Approximate values from a learned model for real and hypothetical materials (not simulated directly):

We ran ML-HSE06+SOC on Zn0.5625Cd0.4375Se/In0.625Al0.375As0.8125P0.1875 on In0.9375Ga0.0625P(001) (remark: this method failed a lab check) and found that its electron barrier from the first layer into the second is 0.19 eV. When Lu2O9Rh3Sc (C2/m, #12) is calculated with ML-DFT (r2SCAN), the hole mass is 3.3 m_e. We ran ML-DFT (r2SCAN) on ScCo2/diamond (110) and found that its interface energy is 3.63 J/m². When amorphous C48Si46N6 at 2.506 g/cm³ is calculated with ML-r2SCAN+rVV10 (remark: a learned potential made the glass), the formation energy is 0.21 eV/atom. We ran ML-DFT (r2SCAN) on BaLa6Ag2 (R-3) and found that its plasma frequency is 1.88 eV. When CaIr2Si (I4_1/amd, #141) is calculated with ML-DFT-PBEsol, the resistivity at 300 K is 62 μΩ cm. We ran ML-HSE06+SOC on the InAlN (In content 25%)/InGaN (In content 18.75%) heterojunction, strained to In0.125Al0.875N (0001) (remark: this method failed a lab check) and found that its electron barrier from the first layer into the second is -0.59 eV. We ran ML-DFT (r2SCAN) on GeNiRuZn (001) (Pmmm, #47) and found that its surface energy is 1.59 J/m2. When monolayer MoSSe (S side down)/VTe2 is calculated with ML-r2SCAN+rVV10 with HSE06 band edges (remark: this method failed a lab check), the electron barrier is 0.53 eV. When P4/mmm TaRu(101) on P-4m2 Si3Ge(210) [diamond structure (310)], fit 2 is calculated with ML-r2SCAN+rVV10 (remark: this method failed a lab check), the work of separation is 3.35 J/m². We ran ML-DFT (r2SCAN) on Ge2SnY (111) (P4/mmm, #123) and found that its work function is 3.96 eV. When FInO (100) (Pbcm, #57) is calculated with ML-DFT (r2SCAN), the ionization potential is 7.69 eV. When Ba3GeS26Tb14 (P2_1/m, #11) is calculated with ML-r2SCAN+rVV10, the static dielectric constant is 16.5. We ran ML-DFT (r2SCAN) on a-SiO2/a-HfO2 (oxide layer: 75% Dy + 25% Cs) (remark: a learned potential made the glass; this method failed a lab check; the HfO2 is largely crystalline) and found that its threshold shift is -0.739 V. When Bi2Ca2O5 (001) (P2_1/m, #11) is calculated with ML-DFT (r2SCAN), the ionization potential is 5.03 eV. We ran ML-DFT-PBEsol on Al4La3Pd4 (Immm, #71) and found that its resistivity at 300 K is 59 μΩ cm. We ran ML-r2SCAN+rVV10 on Cl3Lu2 (C2/m, #12) and found that its hole mass is 5.1 m_e. When B6MgO12Ra2 (R-3, #148) is calculated with ML-hybrid DFT (HSE06), the predicted band gap is 6.84 eV. When the point defect B_S in Mn2S4W (I-42m, #121) (defect formation energy minimized over growth conditions) is calculated with ML-r2SCAN+rVV10 with HSE06 band edges (remark: further charges may be stable), the formation energy with Fermi level in mid gap is 3.65 eV. We ran ML-r2SCAN+rVV10 with HSE06 band edges on Fm-3m TiN (100)/Fm-3m BaO (100) (remark: this method failed a lab check) and found that its electron barrier is -0.01 eV. When BaGeIrSn (P4/nmm, #129) is calculated with ML-DFT (r2SCAN), the formation energy is -0.58 eV/atom. When (HfO2)0.675(La2O3)0.157(SiO2)0.12(Y2O3)0.048 glass is calculated with ML-r2SCAN+rVV10 (remark: a learned potential made the glass), the formation energy is -3.71 eV/atom. When Ac2CuTa7 (P-4m2, #115) is calculated with ML-DFT (r2SCAN), the predicted band gap is 0.00 eV. When Ta2Co/diamond (001) is calculated with ML-DFT (r2SCAN), the interface energy is 3.57 J/m². When Co(0001) on Zr-ended SrZrO3(101) (orthorhombic perovskite structure) is calculated with ML-r2SCAN+rVV10 with HSE06 band edges, the electron barrier is 2.15 eV. We ran ML-r2SCAN+U on CoB2S4O16 (P21/c) and found that its electron effective mass is 48 m_e. We ran ML-hybrid DFT (HSE06) on Cr on Sb's site in Ba4Sb6O19 (I23) (remark: further charges may be stable) and found that its transition level above valence band (+1/0) is 0.46 eV. When the BiGaO3/NaSbO3 heterojunction, strained to BiGaO3 (001) is calculated with an ML model of a dielectric-dependent hybrid+SOC (remark: this method failed a lab check), the hole barrier from the first layer into the second is 1.72 eV. We ran ML-DFT (r2SCAN) on C2CaN2Zr3 (P6_3/mmc, #194) and found that its shear modulus is 144 GPa. When the InGaAs (In content 37.5%)/Al0.875Ga0.125As0.5625P0.4375 heterojunction, strained to CdSe0.625Te0.375 (110) is calculated with ML-HSE06+SOC (remark: this method failed a lab check), the electron barrier from the first layer into the second is 0.65 eV. We ran ML-r2SCAN with HSE06 band edges on V3Pd on CdTe(110) (remark: this method failed a lab check) and found that its electron barrier is -0.03 eV. When CoGeNb (10-11) (P-62m, #189) is calculated with ML-DFT (r2SCAN), the surface energy is 2.26 J/m2.